{"formula": "AlWO₄", "sg": "C2/m", "case": "H interstitial defect", "xc": "ML-DD-RSH-CAM", "remark": "further charges may be stable", "transition level above valence band (+1/0) [eV]": 2.12}
{"formula": "ScIr3B", "sg": "Pm-3m", "xc": "ML-PBEsol + SOC", "resistivity at 300 K [μΩ cm]": 30.1}
{"formula": "LiMgAsO4", "sg": "P-1", "xc": "ML-hybrid DFT (HSE06)", "estimated band gap [eV]": 5.79}
{"formula": "La(001) deposited on LaScO₃(001)", "xc": "ML-r²SCAN+rVV10 with HSE06 band edges", "electron barrier [eV]": 1.30}
{"formula": "Fm3̄m BaSe(100)/Pm3̄m SrTiO₃(100) stack, lattice match 2", "xc": "ML-r²SCAN+rVV10 with HSE06 band edges", "valence offset (film less substrate) [eV]": 1.97}
{"formula": "non-crystalline Zn₂₄.₇In₂₀.₂O₅₅.₁", "xc": "ML-DFT (r2SCAN)", "remark": "a learned potential made the glass", "static dielectric constant": 14.4}
{"formula": "amorphous SiO₂/HfO₂ gate stack with 50% B–50% Sn oxide dipole layer", "xc": "ML-DFT (r2SCAN)", "remark": "a learned potential made the glass; this method failed a lab check; the HfO2 is largely crystalline", "threshold shift [V]": -0.084}
{"formula": "face-centered cubic Pd", "case": "Cu in dilute solid solution", "xc": "ML-DFT (r2SCAN)", "heat of solution from its element [eV]": -0.19}
{"formula": "amorphous Ta82Ti9Ge6Hf3 oxide", "xc": "ML-r²SCAN with HSE06's shift", "remark": "a learned potential made the glass; this method failed a lab check", "estimated Tauc gap [eV]": 4.57}
{"formula": "Pd(111) deposited on Li₂SiO₃(100)", "xc": "ML-r²SCAN+rVV10 with HSE06 band edges", "electron barrier [eV]": 4.01}
{"formula": "RbNa₅As₂", "sg": "P3m1", "xc": "ML-r²SCAN+rVV10", "estimated band gap [eV]": 0.36}
{"formula": "BaPtF₆(0001) surface", "sg": "R3̄m", "case": "from the bulk band edges", "xc": "ML-hybrid DFT (HSE06)", "ionization potential [eV]": 8.68}
{"formula": "V₂Al₂C", "sg": "R3̄m", "xc": "ML-DFT (r2SCAN)", "shear modulus [GPa]": 104}
{"formula": "C8H6Br3NO", "sg": "P21/c", "xc": "ML-DFT (r2SCAN)", "mean lattice thermal conductivity with one isotope of each element at 300 K by the Boltzmann equation in r2SCAN [W/(m K)]": 1.18}
{"formula": "tantalum in rhodium at 800 K", "xc": "ML-DFT (r2SCAN)", "free energy of segregation to grain boundaries [eV]": -0.18}
{"formula": "Ba₅Sb₂O₂", "sg": "Ima2", "xc": "ML-r²SCAN+rVV10, without spin-orbit coupling, over all directions", "mean electron mass [electron masses]": 0.57}